Surrogate-model predictions

Within surrogate HSE06, a nearest-neighbor pair of interstitial Cl and Be at a Si site in 4H-SiC is found to have a charge-conserving binding energy for Be_Si(-1) + Cl_i(+1) → Be_Si–Cl_i(0) of 2.26 eV.
In substituting for B paired with interstitial Li at nearest-neighbour distance in zinc-blende BAs was studied in surrogate HSE06, where its binding energy of the +1 complex equals 0.26 eV.
Within estimated HSE06, substitutional W on the Si sublattice beside Se at an O site in orthorhombic Si2N2O is found to have a fixed-charge binding energy for Se_O(0) + W_Si(-2) → Se_O–W_Si(-2) of 1.28 eV.
Within ML-predicted HSE06, the Sc_In-Zn_Ga complex in crystalline InGaZnO4, with Ga and Zn ordered in rows is found to have a binding energy with the Fermi level at the valence band's top of 0.08 eV.
The Mo_Ga substitutional defect next to the In-on-Ga substitution in β-Ga2O3 (C2/m) was studied in ML-HSE06, where its binding energy for In_Ga(0) + Mo_Ga(+2) → In_Ga–Mo_Ga(+2) equals -0.03 eV.
The Ca_Sn-Co_i pair in tetragonal rutile SnO2 was studied in surrogate HSE06, where its binding energy associated with Ca_Sn(-1) + Co_i(+2) → Ca_Sn–Co_i(+1) equals 2.69 eV.
Substitutional Sr on the Ge site with Cu at an interstitial site as its nearest neighbour in quartz-type GeO2 was studied in ML-predicted HSE06, where its binding energy in the neutral charge state equals 5.19 eV.
Within ML-estimated HSE06, the Ag_Zn-Zr_Zn pair in wurtzite ZnO (P63mc) is found to have a binding energy (attraction positive) for Ag_Zn(-1) + Zr_Zn(+2) → Ag_Zn–Zr_Zn(+1) of 1.06 eV.
Interstitial H paired with one K atom in an interstitial position at nearest-neighbour distance in β-Si3N4 was studied in estimated HSE06, where its charge-neutral pair binding energy equals 4.01 eV.
Within estimated HSE06, a Cl atom at an interstitial site beside Be in place of one Ga atom in alpha-GaN is found to have a binding energy (positive if they attract) (Be_Ga(0) + Cl_i(+1) → Be_Ga–Cl_i(+1)) of 1.46 eV.
Within ML-HSE06, a complex of P on the Al sublattice and substitutional Ge on the Al site at nearest-neighbour separation in sapphire (Al2O3) is found to have a binding energy at E_F = mid-gap of -0.79 eV.
A nearest-neighbor pair of a Ni interstitial and a S atom occupying a Si site in diamond cubic Si was studied in ML-estimated HSE06, where its energy gain upon S_Si(0) + Ni_i(0) → S_Si–Ni_i(0) equals 0.43 eV.